Machine-learning estimates for known or invented materials.

crystal, space group, functional, ionization potential (IP) [eV]
(0001) CsGdZnTe3 surface, P321, ML-r2SCAN+rVV10, 2.70